Q: What does ML-DFT-r2SCAN give for Pd<sub>6</sub>Tb<sub>2</sub>Sr in P-3m1, #164 (remark: 4f levels left out)?
A: The predicted bandgap is 0.00 eV.

Task: estimate the ML-r2SCAN+rVV10 result for amorphous silicon potassium sodium lithium oxide (Si<sub>0.54</sub>K<sub>0.28</sub>Na<sub>0.13</sub>Li<sub>0.05</sub>O<sub>1.31</sub>) (remark: a learned potential made the glass).
Answer: elastic modulus 40.0 GPa

Q: What does ML-r2SCAN+rVV10 with HSE06 band edges give for the ZrSiSe–monolayer TiS<sub>3</sub> interface (remark: this method failed a lab check)?
A: The E<sub>c</sub> − E<sub>F</sub> at the interface is 0.35 eV.

Q: What does ML-DFT-r2SCAN give for Ho2Au2In in P4mm?
A: The ω<sub>p</sub> is 4.01 eV.

Q: What does ML-HSE06+SOC give for GaAs/ZnSe0.75Te0.25 on Ge(110) (remark: this method failed a lab check)?
A: The valence band discontinuity ΔE<sub>v</sub> (positive if higher in the first layer) is 0.47 eV.

Task: estimate the ML-r2SCAN+rVV10 result for a-Zr-Y-O (cation ratio Zr:Y = 90:10) (remark: a learned potential made the glass).
Answer: density ρ 5.50 g/cc

Task: estimate the ML-r2SCAN with HSE06's shift result for amorphous Si87Al13 oxynitride with 7% N (remark: a learned potential made the glass; this method failed a lab check).
Answer: predicted E<sub>Tauc</sub> 6.66 eV

Task: estimate the ML-r2SCAN with HSE06 band edges result for a S-on-K antisite in Pd<sub>3</sub>K<sub>2</sub>S<sub>4</sub> in Fddd, #70 (in the growth regime where the defect forms most readily) (remark: further charges may be stable).
Answer: energy of defect formation with the Fermi level at the gap centre 1.60 eV

Task: estimate the ML-DFT-PBEsol result for Al<sub>16</sub>Pd<sub>9</sub>La<sub>2</sub> in Immm, #71.
Answer: bulk modulus 126 GPa

Q: What does ML-r2SCAN and r2SCAN+rVV10 give for Hg<sub>2</sub>InLi<sub>2</sub>Cs<sub>5</sub>S<sub>7</sub> in P2<sub>1</sub>/c, #14?
A: The ε<sub>s</sub> is 9.7.

Q: What does an ML model of a dielectric-dependent hybrid+SOC give for the β-(Al<sub>x</sub>Ga<sub>1−x</sub>)<sub>2</sub>O<sub>3</sub> (x = 0.375)–β-(Al<sub>x</sub>Ga<sub>1−x</sub>)<sub>2</sub>O<sub>3</sub> (x = 0.625) heterointerface on β-Al<sub>1.25</sub>Ga<sub>0.75</sub>O<sub>3</sub>(010) (remark: this method failed a lab check)?
A: The valence band discontinuity ΔE<sub>v</sub> (positive if higher in the first layer) is 0.09 eV.

Q: What does ML-r2SCAN+rVV10 with HSE06 band edges give for C2/c BiVO4(010) on Cmc21 Zn2PN3(100)?
A: The valence band discontinuity ΔE<sub>v</sub> (positive if higher in the film) is -0.82 eV.